ML-r2SCAN+rVV10 gives the SnTe(100) [Fm-3m]/LiFeO2(10-14) [R-3m] interface an interfacial dipole energy of 0.34 eV.
ML-r2SCAN+rVV10 gives the ZrSi2(010) [Cmcm]/PbS(111) [Fm-3m] interface an interfacial dipole energy of 0.30 eV.
ML-r2SCAN+rVV10 gives Pnma Ru2Si(001) on Pnma GeS(001), fit 2 an interfacial dipole energy of 0.24 eV.
ML-r2SCAN+rVV10 predicts that the ZnO(0001)A [P63mc]/BaTiSi3O9(0001) [P-6c2] interface has an interfacial dipole energy of -0.33 eV.
ML-r2SCAN+rVV10 predicts that the HfB2(10-11) [P6/mmm]/ZrSe3(001) [P21/m] interface has an interfacial dipole energy of -0.60 eV.
ML-r2SCAN+rVV10 predicts that the Ta2O5(111) [C2/c]/SrTiO3(110) [Pm-3m] interface has an interfacial dipole energy of 0.99 eV.
ML-r2SCAN+rVV10 gives the AlN(10-10) [P63mc]/BN(110) [F-43m] interface, coincidence cell 2 an interfacial dipole energy of -1.22 eV.
ML-r2SCAN+rVV10 gives the As2Se3(010) [P21/c]/SiGe(110) [F-43m] interface an interfacial dipole energy of -0.09 eV.
ML-r2SCAN+rVV10 gives Pnma CaTiO3(100) on R3m GeTe(11-20) an interfacial dipole energy of -0.86 eV.
ML-r2SCAN+rVV10 predicts that the NbAs2(001) [C2/m]/Rb2PtC2(10-10) [P-3m1] interface has an interfacial dipole energy of 3.11 eV.
ML-r2SCAN+rVV10 predicts that the AlAsO4(01-12) [P3121]/Xe(111) [Fm-3m] interface has an interfacial dipole energy of 0.23 eV.
ML-r2SCAN+rVV10 gives the GaSe(0001) [P-6m2]/BaSnO3(100) [Pm-3m] interface an interfacial dipole energy of -0.47 eV.